# Surrogate-model predictions for materials that may not exist

SrMg6Si2 in P4/mmm / ML-r²SCAN / mean interband ε2 from 800 to 2500 nm 29.3
ScNi9Al2 in P4/mmm / ML-r²SCAN / mean interband ε2 from 800 to 2500 nm 48.6
Nb2V4Tc3 in P-3m1 / ML-r²SCAN / mean interband ε2 from 800 to 2500 nm 54.5
Ag2PtMoTe6 in P21/m / ML-r²SCAN+rVV10 / mean interband ε2 from 800 to 2500 nm 19.9
La3Si2Sn12Pd in P2_1/m / ML-r²SCAN / mean interband ε2 from 800 to 2500 nm 61.4
W2AgC in R3m / ML-r²SCAN / mean interband ε2 from 800 to 2500 nm 30.5
Ba3Sr2Ca18Zr4 in P-6m2 / ML-r²SCAN / mean interband ε2 from 800 to 2500 nm 34.1
HfCoPdGa in F-43m / ML-r²SCAN / mean interband ε2 from 800 to 2500 nm 23.6